The (10-11) facet of trigonal SrMg2As2 (#164) was studied in ML-r2SCAN+rVV10, where its valence band maximum below the vacuum level equals 3.95 eV.
Within ML-r2SCAN+rVV10, the (110) facet of triclinic C9H15N3O (#2) is found to have a valence band maximum below the vacuum level of 5.32 eV.
The (001) facet of tetragonal ZnCo4S5 (#119) was studied in ML-r2SCAN, where its valence band maximum below the vacuum level equals 5.38 eV.
Within ML-r2SCAN, the (100) facet of orthorhombic MgNiSnO4 (#74) is found to have a valence band maximum below the vacuum level of 5.55 eV.
Within ML-r2SCAN+rVV10, the (112) facet of tetragonal Rb3NpF8 (#139) is found to have a valence band maximum below the vacuum level of 6.24 eV.
The (3-1-21) facet of rhombohedral MnHfO3 (#148) was studied in ML-r2SCAN, where its valence band maximum below the vacuum level equals 5.03 eV.
Within ML-r2SCAN, the (230) surface of Ba3Li4Y6Ti5O24 (Pc) is found to have a valence band maximum below the vacuum level of 5.41 eV.
The (100) facet of orthorhombic ScSbSe3 (#62) was studied in ML-r2SCAN+rVV10, where its valence band maximum below the vacuum level equals 5.51 eV.
Within ML-r2SCAN, the (110) facet of cubic ordered Al1.5Ga0.5O3 (#205) is found to have a valence band maximum below the vacuum level of 6.84 eV.
Within ML-r2SCAN, the (0001) facet of rhombohedral TlBiO2 (#166) is found to have a valence band maximum below the vacuum level of 4.62 eV.
Within ML-r2SCAN, the (11-26) facet of rhombohedral Be5CN2 (#166) is found to have a valence band maximum below the vacuum level of 3.69 eV.
Within ML-r2SCAN, the (100) facet of cubic La2AgSb3O11 (#201) is found to have a valence band maximum below the vacuum level of 4.99 eV.
Within ML-r2SCAN+rVV10, the (10-3) surface of Cs4KVMoO4F8 (P21/m) is found to have a valence band maximum below the vacuum level of 5.46 eV.
The (112) surface of Mo3Te2Se4 (Cm) was studied in ML-r2SCAN+rVV10, where its valence band maximum below the vacuum level equals 5.07 eV.
Within ML-r2SCAN+rVV10, the (011) facet of orthorhombic Cu2CdIn2Se5 (#21) is found to have a valence band maximum below the vacuum level of 5.15 eV.
The (100) surface of Ba2ZrCl8 (Pnma) was studied in ML-r2SCAN+rVV10, where its valence band maximum below the vacuum level equals 7.25 eV.